ML-r2SCAN+rVV10 predicts that Fe(110) on Nb-ended NbB2(0001) (aluminium diboride structure) (remark: this method failed a lab check) has an interfacial work of separation of 5.2 J/m².

ML-HSE gives GdB3O6 in Cc, no. 9 an estimated electronic band gap of 7.1 eV.

ML-r2SCAN with HSE06 band edges gives the TaRh3/zinc oxide (10-10) interface (remark: this method failed a lab check) an E_c − E_F at the interface of -0.1 eV.

ML-HSE06 + SOC predicts that the GaAs0.0625P0.9375/In0.125Ga0.875P interface, strained to In0.9375Ga0.0625P (001) (remark: this method failed a lab check) has a conduction band offset ΔE_c (positive if lower in GaAs0.0625P0.9375) of 0.1 eV.

ML-r²SCAN gives the Sc3Si5/InGaAs2(110) interface an areal energy density of the interface of 0.2 J/m².

ML-r2SCAN+rVV10 predicts that Cd2SO in Cmc2_1, no. 36 has an E_form of -1.0 eV atom⁻¹.

ML-HSE06 + SOC predicts that the zinc telluride/CdS0.6875Te0.3125 interface, strained to GaSb (110) (remark: this method failed a lab check) has a conduction band offset ΔE_c (positive if lower in ZnTe) of -1.2 eV.

ML-r2SCAN and PBEsol+U gives Ag2S3 in Fdd2, no. 43 a static dielectric constant κ of 10.

ML-r²SCAN gives GdAuZn4 in Cmmm, no. 65 a Drude plasma frequency of 5.0 eV.

ML-r2SCAN+rVV10 with HSE06 band edges gives R-3m NaInSe2(10-14) on I-42d CuInS2(101) a valence band offset ΔE_v (positive if lower in CuInS2) of -0.7 eV.

ML-r²SCAN gives HfTiPd(201) in P4/mmm, no. 123 a surface energy per unit area of 2.0 J/m².

ML-HSE06 + SOC predicts that In0.1875Al0.125Ga0.6875As/Al0.5625Ga0.4375As0.375Sb0.625 on InP(001) (remark: this method failed a lab check) has a valence band offset ΔE_v (positive if lower in Al0.5625Ga0.4375As0.375Sb0.625) of -0.3 eV.

ML-r²SCAN predicts that Mg8Sc10Cu7Ru7Pt2 in P4/mmm, no. 123 has a shear modulus of elasticity of 50 GPa.

ML-r2SCAN with HSE06 band edges predicts that BaSi on AlN(000-1) (remark: this method failed a lab check) has an E_c − E_F at the interface of 3.0 eV.

ML-r2SCAN+rVV10 with HSE06 band edges predicts that the ruthenium(0001)/single-layer tungsten diselenide junction (remark: this method failed a lab check) has an E_c − E_F at the interface of 0.8 eV.

ML-r²SCAN predicts that the Mo_La–La_Mo double antisite in La2Mo4O15 in P2_1/c, no. 14 (charge: 0) has a swap energy ΔE_swap for two nearby atoms of 5.3 eV.